{"compound": "Cu12 Ge6 La2 Mg1", "space_group": "P4/mmm", "method": "ML-DFT-r2SCAN", "unscreened Drude plasma energy [eV]": 4.40}